# Neural-network predictions for real and hypothetical materials

La4Si2Br3 (P-3m1) by ML-r2SCAN+rVV10 -> shear modulus G 16 GPa
Ta2Ti17Ir intermetallic (C222) by ML-DFT-r2SCAN -> formation enthalpy -0.1 eV atom⁻¹
a-La15.3Al14.6Si4.2Ti4.2O61.7 by ML-DFT-HSE06 (remark: a learned potential made the glass) -> predicted bandgap with tail states 5.0 eV
TiCrN2 (P63/mmc) by ML-DFT-r2SCAN -> plasma frequency 2.7 eV
a-LaGaAsS (atomic ratio La:Ga:As:S = 20:18:29:33) by ML-DFT-r2SCAN (remark: a learned potential made the glass) -> static k value 20
Au3Ga (Imm2), Ga migration by the interstitial mechanism, path: the easiest by ML-r2SCAN on a learned potential's paths -> activation barrier for hopping 0.2 eV
Sr2LaZn9 intermetallic (R-3m) by ML-DFT-r2SCAN -> plasma frequency 4.1 eV
TaV2Ru3 (P4/mmm) by ML-DFT-r2SCAN -> formation enthalpy -0.3 eV atom⁻¹
Rb2Sb4S7(30-2) slab (P2_1/c) by ML-DFT-r2SCAN -> surface energy per unit area 0.2 J/m2
rubidium cadmium chloride Rb6CdCl8 (Fm-3m), Cd_Rb center by ML-r2SCAN with HSE06 band edges (remark: further charges may be stable) -> acceptor ionization energy (0/-) 4.3 eV
GeSe(100) contacted by Co2MnSi(110) by ML-r2SCAN+rVV10 with HSE06 band edges (remark: this method failed a lab check) -> E_c − E_F at the interface 0.4 eV
Ca3Pt4Al7 intermetallic (C2/m) by ML-DFT-r2SCAN -> predicted band gap E_g 0.0 eV
Zn16SnSi7O32 (I-4) by ML-DFT-r2SCAN -> CBM effective mass 0.4 m0
cesium bismuth hafnium oxide Cs5BiHfO3 (Amm2) by ML-r2SCAN+rVV10 -> formation enthalpy -1.7 eV atom⁻¹
Ba(IO3)2 (P2_1) by ML-DFT-r2SCAN -> ε_elec from r2SCAN 3.4
SrCaCl4F16 (P422) by ML-r2SCAN+rVV10 -> CBM effective mass 3 m0
a-La26Zr5.6Hf3Si3O62.3 by ML-r2SCAN with HSE06's shift (remark: a learned potential made the glass; this method failed a lab check) -> predicted Tauc band gap 5.2 eV
MnIn2FePt2Rh2 (P4/mmm) by ML-DFT-r2SCAN -> predicted band gap E_g 0.0 eV
Zn3Ge4As3P5 (Pna21), P vacancy by ML-r2SCAN with HSE06 band edges (remark: further charges may be stable) -> acceptor ionization energy (0/-) 0.6 eV
europium potassium fluoride EuKF3 (Pnma) by ML-DFT-r2SCAN -> bulk modulus B_0 45 GPa
Ba0.5Ca0.5Zr0.75Ge0.25O3/Sr0.5Pb0.5Sn0.75Ge0.25O3 on NaNb0.75Sb0.25O3(001) by an ML model of a dielectric-dependent hybrid+SOC (remark: this method failed a lab check) -> E_v(first layer) - E_v(second layer) -1.0 eV
Li2GdSiO3N(110) slab (Cm) by ML-DFT-r2SCAN -> surface energy per unit area 1.2 J/m2
rubidium terbium tantalum oxide Rb3Tb3Ta4O16 (P6_322), N_O center, in the growth that favours it most by ML-r2SCAN with HSE06 band edges (remark: further charges may be stable) -> formation energy with the Fermi level at midgap 1.6 eV
ZrPd4Zn3 intermetallic (R-3m) by ML-DFT-r2SCAN -> predicted band gap E_g 0.0 eV
Au2Ga on AlGaN2(10-10) by ML-r2SCAN with HSE06 band edges (remark: this method failed a lab check) -> E_c − E_F at the interface 1.8 eV
C13Zn11N3O2Ru (P-1) by ML-r2SCAN+rVV10 -> hole effective mass 2.6 m0
yttrium cobalt antimonide Y3CoSb2 (Pnma) by ML-DFT-r2SCAN -> formation enthalpy -0.9 eV atom⁻¹
RaZr4(PO4)6 (R-3), Va_O center by ML-r2SCAN with HSE06 band edges (remark: further charges may be stable) -> acceptor ionization energy (0/-) 5.7 eV
amorphous Sb37Ge5Se58 by ML-r2SCAN+rVV10 (remark: a learned potential made the glass) -> material density 5.1 g cm⁻³
LiAg5Cd4 (Cm) by ML-DFT-r2SCAN -> plasma frequency 7.6 eV
interface of GaAs0.5P0.5 with Si0.59375Ge0.40625 on Ge(001) by ML-HSE06+SOC (remark: this method failed a lab check) -> E_v(first layer) - E_v(second layer) -0.3 eV
a-Ti18.5Ga18.5O59.9N3.2 by an ML model of a learned potential -> mass density ρ_m 4.4 g cm⁻³